Learned estimates of DFT results for materials that may not exist (not calculations):

| Formula | Theory | Specific mass [g/cm3] |
|---|---|---|
| a-Se-Si-Ga (15 at.% Si and 7 at.% Ga, balance Se) | an ML model of a learned potential | 3.7 |
| amorphous Si84Sc16 oxynitride with 32% N | an ML model of a learned potential | 2.7 |
| a-La-Al-O (cation ratio La:Al = 56:44) | an ML model of a learned potential | 5.0 |
| a-Se-As-Si (23 at.% As and 15 at.% Si, balance Se) | an ML model of a learned potential | 3.7 |
| a-Se-Sb-Ge (9 at.% Sb and 9 at.% Ge, balance Se) | an ML model of a learned potential | 4.3 |
| amorphous As34Ge12Te54 | an ML model of a learned potential | 5.2 |
| a-Te-S-Sb-Al (17 at.% S, 14 at.% Sb and 11 at.% Al, balance Te) | an ML model of a learned potential | 5.2 |
| amorphous As23Sb14Si13Te42Se8 | an ML model of a learned potential | 4.9 |
| amorphous silicon titanium phosphorus oxide (Ti/(Si+Ti+P) = 0.19, P/(Si+Ti+P) = 0.1) | an ML model of a learned potential | 2.4 |
| a-S-As-Sb (16 at.% As and 15 at.% Sb, balance S) | an ML model of a learned potential | 3.2 |
| a-Te-As-Ga (15 at.% As and 5 at.% Ga, balance Te) | an ML model of a learned potential | 5.6 |
| amorphous Si57Sr21Ta14Mg8 oxynitride with 23% N | an ML model of a learned potential | 3.9 |
| a-Te-Se-Sb (30 at.% Se and 14 at.% Sb, balance Te) | an ML model of a learned potential | 5.5 |
| amorphous Se29Ga10Te61 | an ML model of a learned potential | 5.3 |
| amorphous Sc-doped Ga2O3 (20 cation % Sc) | an ML model of a learned potential | 4.2 |
| a-Se-Ge-Sb (41 at.% Ge and 17 at.% Sb, balance Se) | an ML model of a learned potential | 4.9 |